Values estimated by a neural network for materials that may not exist (not first-principles results):

ML-r2SCAN run on Zn in Fm-3m, dilute Bi solute finished: solution energy referenced to the solute's elemental chemical potential = 1.47 eV